Read every value below as a machine-learned estimate of what the stated method would give, not as a calculation or measurement. Some random noise has been added.

The segregation energy per atom (most stable interface position minus a position inside the semiconductor) obtained with ML-predicted r2SCAN for Ga on the Ge sublattice at the plane of contact between CoSi2 and Ge(111) (remark: an idealized interface) is 0.05 eV.
Property: segregation energy per atom (most stable interface position minus a position inside the semiconductor); system: the Co interstitial at the interface of NiAs2 (relaxed from COD 9012572) on Si(001) (remark: an idealized interface); ML-predicted r2SCAN value: about -1.1 eV.
For the interface segregation energy (referenced to the dopant inside the semiconductor, negative if the best interface site attracts it) for the H interstitial at the HfRu (relaxed from COD 1538250)/Si(110) interface (remark: an idealized interface), the ML-predicted r2SCAN value is about -1.4 eV.
ML-predicted r2SCAN | the B-on-Si substitution at the Si(110) face beneath a layer of Mo3Ge (remark: an idealized interface) | dopant segregation energy (positive if the dopant prefers the semiconductor interior to every interface site) | about -0.6 eV
Property: segregation energy per atom (most stable interface position minus a position inside the semiconductor); system: an interstitial Ni atom at the interface of LaCu2 on SiGe(001) (remark: an idealized interface); ML-predicted r2SCAN value: -1.8 eV.
The interface segregation energy (referenced to the dopant inside the semiconductor, negative if the best interface site attracts it) obtained with ML-predicted r2SCAN for the Zr interstitial at an interface site in the V3Si (A15)/Si(110) stack (remark: an idealized interface) is -2.3 eV.
We report the ML-predicted r2SCAN interface segregation energy for the amorphous Tb2O3/Si(001) interface with the Ru interstitial (remark: an idealized interface; a learned potential made the glass) as -0.6 eV.
The predicted dopant segregation energy (positive if the dopant prefers the semiconductor interior to every interface site) for substitutional As on the Ge site at an interface site in the NbSi2/Ge(110) stack (remark: an idealized interface), using ML-predicted r2SCAN, is -1.6 eV.
